Machine-learning estimates for known or invented materials

When the PbZr0.75Ti0.25O3/lead titanate interface, coherently strained to (001)-oriented SrZr0.5Ge0.5O3 is calculated with an ML model of a dielectric-dependent hybrid+SOC (remark: this method failed a lab check), the electron barrier from the first layer into the second is -0.59 eV.
We ran ML-RPBE on the (001) face of B1 N1 P1 in No. 129 and found that its adsorption energy of O by RPBE is 0.45 eV.
When a Eu atom occupying an In lattice site (Eu_In) in Ag2 Al1 In1 Se4 in No. 82 is calculated with ML-r2SCAN+rVV10 with HSE06 band edges (remark: further charges may be stable), the transition level above valence band (0/-1) is 0.98 eV.
When Zr3GeO8 (001) deposited on barium hexafluoronickelate(IV) (10-10) is calculated with ML-r2SCAN+rVV10 (remark: this method failed a lab check), the work of separation is 0.64 J/m².
We ran ML-r2SCAN+D4 on Mo1 O10 S2 W1 in No. 2 and found that its bulk modulus is 50.9 GPa.
We ran ML-DFT-r2SCAN on Al2 Mg1 N6 Si2 Sr1 in No. 1 and found that its hole mass is 1.87 m_e.
We ran ML-DFT-HSE06 on La on K's site in KH in Fm-3m (remark: further charges may be stable) and found that its transition level above valence band (+1/0) is 3.75 eV.
We ran ML-r2SCAN with HSE06 band edges on a N monovacancy (V_N) in B5 Cl1 Mg8 N10 in No. 74 (remark: further charges may be stable) and found that its transition level above valence band (+1/0) is 3.39 eV.
When H1 Hf4 N2 Si1 in No. 63 is calculated with ML-DFT-r2SCAN, the bulk modulus is 198 GPa.
We ran ML-r2SCAN+rVV10 with HSE06 band edges on monolayer GeS on Y(10-10) (remark: this method failed a lab check) and found that its electron barrier is 1.13 eV.
When Cd2 Cl6 Mg1 in No. 147 is calculated with ML-r2SCAN+rVV10, the bulk modulus is 23.6 GPa.
We ran an ML model of a dielectric-dependent hybrid+SOC on the Sr0.5Ca0.5HfO3/PbSn0.5Ti0.5O3 interface, coherently strained to (001)-oriented K0.5Ag0.5TaO3 (remark: this method failed a lab check) and found that its hole barrier from the first layer into the second is -1.24 eV.
When GaAs/Al0.4375Ga0.5625As0.625P0.375 on AlAs0.25Sb0.75(001) is calculated with ML-HSE06+SOC (remark: this method failed a lab check), the electron barrier from the first layer into the second is 0.41 eV.
When As1 Rb1 Sr1 in No. 129 is calculated with ML-DFT-r2SCAN, the formation energy is -0.97 eV/atom.
When Ge1 S4 Te4 V4 in No. 216 is calculated with ML-DFT-HSE06, the estimated band gap is 0.30 eV.
We ran ML-HSE06+SOC on the gallium nitride/In0.375Al0.5Ga0.125N interface, coherently strained to (0001)-oriented GaN (remark: this method failed a lab check) and found that its hole barrier from the first layer into the second is -0.15 eV.